{"compound": "film of Re (0001) on BaF₂ (110)", "method": "ML-r2SCAN+rVV10 with HSE06 band edges", "electron Schottky barrier [eV]": 3.41}
{"compound": "film of Al₃Sc (111) on SrO-terminated SrTiO₃ (001)", "method": "ML-r2SCAN+rVV10 with HSE06 band edges", "electron Schottky barrier [eV]": 0.16}